Crystal, Symmetry, Functional, Heat of formation [eV/atom]
Ca2Ir2Pt, Immm, ML-DFT (r2SCAN), -0.65